{"compound": "HfFeNi5BO10", "space_group": "Pna21", "method": "ML-r²SCAN+U+rVV10", "K0 [GPa]": 197}
{"compound": "FrTb63", "space_group": "Fm-3m", "method": "ML-GGA-PBEsol", "K0 [GPa]": 40.5}
{"compound": "ZrNF", "space_group": "P21/c", "method": "ML-r²SCAN", "K0 [GPa]": 160}
{"compound": "Er6MnN2", "space_group": "P-62m", "method": "ML-r²SCAN", "K0 [GPa]": 78}
{"compound": "Mg3Bi4B6O18", "space_group": "Ccc2", "method": "ML-r²SCAN", "K0 [GPa]": 108}
{"compound": "HgIn2SiAs4", "space_group": "I-4", "method": "ML-r²SCAN", "K0 [GPa]": 62}
{"compound": "BeMgGe2As4", "space_group": "I-4", "method": "ML-r²SCAN", "K0 [GPa]": 67}
{"compound": "Cs2K4Na2TbCl5F6", "space_group": "Pc", "method": "ML-r²SCAN+rVV10", "K0 [GPa]": 28.2}
{"compound": "Mg2GeS3", "space_group": "Cc", "method": "ML-r²SCAN+rVV10", "K0 [GPa]": 48.2}
{"compound": "TmCrGe", "space_group": "P4/ncc", "method": "ML-r²SCAN", "K0 [GPa]": 89}
{"compound": "Fe7AlO7", "space_group": "P4/mmm", "method": "ML-r²SCAN", "K0 [GPa]": 176}
{"compound": "Zn3In2Te6", "space_group": "R3", "method": "ML-r²SCAN", "K0 [GPa]": 32.8}